Estimates for ideal, clean interfaces

| crystal | theory | remark | ideal work of separation [J/m²] |
|---|---|---|---|
| ZrTe(101̄1) covered by Mo₅Si₃(100) | surrogate r²SCAN+rVV10 | - | 3.1 |
| InSe(0001) [P6̄m2] covered by Ti₂C(111) | surrogate r²SCAN+rVV10 | this method failed a lab check: work of separation | 2.7 |
| Im-3m Fe(110) on P63mc ZnS(10-10) | surrogate r²SCAN+rVV10 | this method failed a lab check: work of separation | 1.7 |
| CdAs₂O₆(101̄0) covered by GeAsSe(001) | surrogate r²SCAN+rVV10 | - | 0.4 |
| P6422 TaSi2(10-10) on R-3c IrF3(10-11) | surrogate r²SCAN+rVV10 | this method failed a lab check: work of separation | 3.7 |
| ZnCO₃(101̄4) covered by TiSi₂(111) [Fddd] | surrogate r²SCAN+rVV10 | this method failed a lab check: work of separation | 0.4 |
| Dy₂O₂Te(101) covered by Zr(0001) | surrogate r²SCAN+rVV10 | this method failed a lab check: work of separation | 2.1 |
| Pnma SrCaSn(100) on Fm-3m Li2Te(110) | surrogate r²SCAN+rVV10 | - | 0.7 |
| ilmenite-type CaSnO₃(101̄4) covered by Nb₃Sn(100) | surrogate r²SCAN+rVV10 | this method failed a lab check: work of separation | 2.3 |
| Cmcm ZrSi2(010) on P4/mmm CoPt(001) | surrogate r²SCAN+rVV10 | - | 6.4 |
| CsCl(110) covered by Sr₂NBr(0001) | surrogate r²SCAN+rVV10 | - | 0.2 |
| KDyS₂(101̄4) covered by Mo₃Si(110) | surrogate r²SCAN+rVV10 | this method failed a lab check: work of separation | 1.7 |
| CuSe₂(010) covered by WSi₂(001) | surrogate r²SCAN+rVV10 | - | 1.4 |
| Fd-3m LuIr2(100) on F-43m NbFeSb(100) | surrogate r²SCAN+rVV10 | this method failed a lab check: work of separation | 3.4 |
| W(110) coating on PtCoO₂(011̄2) (delafossite structure) | surrogate r²SCAN+rVV10 | this method has passed no lab check, and failed one on pairs that react | 4 |
| YB₂(101̄1) covered by Mo₃Ga(100) | surrogate r²SCAN+rVV10 | - | 4.2 |
| Pd(001) coating on Nb-terminated Nb₂AlC(0001) (211 MAX structure) | surrogate r²SCAN+rVV10 | this method has passed no lab check, and failed one on pairs that react | 5.7 |
| cubic La(111) covered by Ta₅Si₃(110) | surrogate r²SCAN+rVV10 | - | 3.1 |
| Pmmn TaNi3(100) on I41/amd Sn(101) | surrogate r²SCAN+rVV10 | - | 2.9 |
| Sb₂Te₂Se(0001) covered by YB₄(100) | surrogate r²SCAN+rVV10 | this method failed a lab check: work of separation | 1.5 |
| FePt(001) covered by PdGe(111) | surrogate r²SCAN+rVV10 | - | 3.9 |
| MgO(100) covered by Pm(0001) | surrogate r²SCAN+rVV10 | this method failed a lab check: work of separation | 0.8 |
| As₂SO₆(001) covered by In(001) | surrogate r²SCAN+rVV10 | this method failed a lab check: work of separation | 0.3 |
| Al₅C₃N(0001) covered by KH(100) | surrogate r²SCAN+rVV10 | - | 0.5 |